| compound | space group | case | theory | ionization potential (IP) [eV] |
|---|---|---|---|---|
| Cs1 Np1 O8 P2 | #147 | (0001) surface plane | ML-r2SCAN meta-GGA | 5.24 |